1. LiMgZn2AlSe5 (P21/c): ML-r2SCAN estimated E$_{gap}$ 2.53 eV
2. CCl$_3$F (Pbca): ML-HSE06 estimated E$_{gap}$ 6.47 eV
3. YF$_3$(010) with a Na(110) overlayer: ML-r²SCAN+rVV10 (remark: this method failed a lab check) W$_{sep}$ 0.29 J/m^2
4. GeSi$_2$Sn (I$\bar{4}$2d), V$_{Ge}$ center: ML-HSE06 (remark: further charges may be stable) donor level (0/+1) above E$_v$ 0.04 eV
5. C$_2$H$_2$BF$_3$IN (P2$_1$/c): ML-r2SCAN electron effective mass 8.3 m_0
6. Al$_9$Co$_5$Nb$_8$Ti$_2$Zr (P3m1): ML-r2SCAN intraband plasma frequency 1.52 eV
7. Cu6AuZn5 (Immm): ML-r2SCAN intrinsic resistivity at 300 K 5.3 μΩ-cm
8. film of IrSn on AlGaAs$_2$(001): ML-r²SCAN with HSE06 band edges (remark: this method failed a lab check) electron injection barrier 0.97 eV
9. CeO$_{10}$Pu$_4$ (105) surface (I4/mmm): ML-r2SCAN ionization potential 5.35 eV
10. VSb2F12 (P-1), (100) surface, from the bulk band edges: ML-r²SCAN+rVV10 ionization potential 7.00 eV
11. melt-quenched amorphous (SnO$_2$)$_{0.619}$(In$_2$O$_3$)$_{0.19}$(TiO$_2$)$_{0.19}$: ML-r²SCAN+rVV10 (remark: a learned potential made the glass) E$_{form}$ -2.02 eV per atom
12. melt-quenched amorphous (SnO$_2$)$_{0.638}$(MgO)$_{0.298}$(Ga$_2$O$_3$)$_{0.064}$: ML-r²SCAN+rVV10 (remark: a learned potential made the glass) mass per unit volume 5.76 g/cm^3